Machine-learning estimates, not calculations

| Compound | Theory | Remark | Ideal work of separation [J/m^2] |
|---|---|---|---|
| Sb(0001) on IrSi(011) (MnP structure) | ML-predicted r2SCAN+rVV10 | this method has passed no lab check, and failed one on pairs that react | 0.97 |
| RuB2(001) on a XeF2(101) substrate | ML-predicted r2SCAN+rVV10 | this method failed a lab check: work of separation | 2.55 |
| Pt(001) on top of RhSi(001) | ML-predicted r2SCAN+rVV10 | this method has passed no lab check, and failed one on pairs that react | 3.75 |
| CoB(001) on a Cr2AlC(0001) substrate | ML-predicted r2SCAN+rVV10 | - | 5.14 |
| Bi2Ir2O7(100) on a bcc W(110) substrate | ML-predicted r2SCAN+rVV10 | - | 3.34 |
| BaTiF6(10-10) on a MgS(100) substrate | ML-predicted r2SCAN+rVV10 | - | 0.5 |
| P6/mmm ThNi2(0001) on P-3m1 Li2CeP2(0001) | ML-predicted r2SCAN+rVV10 | this method failed a lab check: work of separation | 2.24 |
| LaSe(100) on a Mg2Ge(110) substrate | ML-predicted r2SCAN+rVV10 | this method failed a lab check: work of separation | 1.22 |
| NdZn(110) on a MoC(10-10) substrate | ML-predicted r2SCAN+rVV10 | - | 3.47 |
| BeS(111)B on a GaGeTe(0001) substrate | ML-predicted r2SCAN+rVV10 | - | 0.23 |
| Nb3Pt(110) on a TlI(001) substrate | ML-predicted r2SCAN+rVV10 | this method failed a lab check: work of separation | 1.45 |
| NdZn(100) on an AlNbO4(20-1) substrate | ML-predicted r2SCAN+rVV10 | this method failed a lab check: work of separation | 2.03 |